Source of all values: a machine-learned model estimating the named method's output, not calculations or measurements. Some random noise has been added.

Using estimated DFT (r2SCAN), we find that the work of separation after relaxation for Sb(0001) on C54-type TiSi₂(111) with an amount of chromium equivalent to 1.43 ML trapped beneath the film (remark: not checked against measurements) is about 1.79 J/m².
Within estimated DFT (r2SCAN), the relaxed work of adhesion for Mo(110)/TiO2-terminated SrTiO₃(001) with 11.5 atoms/nm² of titanium between film and substrate (remark: not checked against measurements) comes to about 3.05 J/m².
The table lists the estimated DFT (r2SCAN) interfacial work of separation for baddeleyite-type HfO₂(111) coated with NiAl(110), with hydrogen at a coverage of 0.15 ML at the boundary (remark: not checked against measurements) as about 0.7 J/m².
In the estimated r2SCAN+rVV10 description of the V(110)/Y₂O₃(110) junction incorporating hydrogen at 3/4 monolayer coverage (remark: this method failed a lab check: a work of adhesion's change between two substrates), the relaxed film-substrate work of separation is about 1.1 J/m².
The estimated r2SCAN+rVV10 result for the relaxed work of separation (cost per unit area of detaching the film, with the impurity on the more favourable face) of Sr-terminated SrHfO₃(101) coated with Pt(001), with 4.5e14 sulfur atoms per square centimetre at the boundary (remark: this method failed a lab check: a work of adhesion's change between two substrates) is 1.0 J/m².
Modelling the W(110)/B-terminated Mo₂B(001) stack with 13.1 atoms of zirconium per square nanometre between the layers (remark: this method has passed no lab check, and failed one on pairs that react) with estimated r2SCAN+rVV10, one finds that the relaxed work of adhesion is 4.69 J/m².
With exchange and correlation described by estimated r2SCAN+rVV10, the film-substrate work of separation (including relaxation, with the impurity remaining on the surface where it is more stable) for La(111) on VB(101) with boron impurities at 7.9e14 cm⁻² where the two meet (remark: this method has passed no lab check, and failed one on pairs that react) is about 3.6 J/m².
The estimated r2SCAN+rVV10 data give the relaxed adhesion energy (work per area to split the interface, minimized over which surface keeps the impurity) for the interface between Cd(0001) and CoSi(110) containing fluorine at 8.6 atoms per nm² (remark: this method has passed no lab check, and failed one on pairs that react) as 0.5 J/m².
